ML-r2SCAN meta-GGA gives a (010)-oriented surface of Ac₃GeTe₂ (space group Pmma) a γ_surf of 0.5 J m⁻². ML-r2SCAN meta-GGA gives a (001)-oriented surface of SrCa₃Ge₂B₆Ru₂ (space group I4/mmm) a γ_surf of 0.6 J m⁻². ML-r2SCAN meta-GGA predicts that the (213) surface of Na2Ti7N10 (space group P21/m) has a γ_surf of 1.1 J m⁻². ML-r2SCAN meta-GGA predicts that a (110)-oriented surface of YMg₁₆Ga₁₂ (space group I4̄3m) has a γ_surf of 0.7 J m⁻². ML-r2SCAN meta-GGA predicts that a (001)-oriented surface of Rb₄CaW₃O₁₂ (space group P1̄) has a γ_surf of 0.2 J m⁻². ML-r2SCAN+rVV10 gives a (121)-oriented surface of AgSn₂Bi₃ (space group Imm2) a γ_surf of 0.5 J m⁻². ML-DFT (PBEsol) predicts that the (21-31) surface of Cd3Al3SbSi2O14 (space group P321) has a γ_surf of 1.2 J m⁻². ML-r2SCAN+rVV10 gives a (001)-oriented surface of KCaTa₂O₆ (space group P2/m) a γ_surf of 1.2 J m⁻². ML-r2SCAN meta-GGA predicts that the (10-13) surface of InAl15As16 (space group P3m1) has a γ_surf of 0.9 J m⁻². ML-r2SCAN meta-GGA gives a (103̄)-oriented surface of Ga₂Al₃BiP₃As (space group P1) a γ_surf of 0.8 J m⁻². ML-r2SCAN+rVV10 gives a (102)-oriented surface of AgZn₂AsS₄ (space group I4̄2m) a γ_surf of 0.5 J m⁻². ML-r2SCAN+rVV10 gives a (112̄0)-oriented surface of Sn₅O₄S (space group R3m) a γ_surf of 0.4 J m⁻².